Estimates for ideal, clean interfaces

compound  functional  remark  work of separation [J/m²]
CaMoO$_4$ (001) covered by Cu (001)  estimated r2SCAN+rVV10  this method failed a lab check: a work of adhesion's change between two substrates  0.7
cubic Ni (110)/hexagonal Ru$_2$B$_3$ (10$\bar{1}$0)  estimated r2SCAN+rVV10  -  4.3